Rough figures, taken from calculations and perturbed at random

## ordered Hf0.5Zr0.5O2 in Pc, no. 7, La on the Hf site paired with Mg on the Hf site, an ordered alloy
approximate HSE06 results
(-1/-3) charge transition level above the VBM: 1.84 eV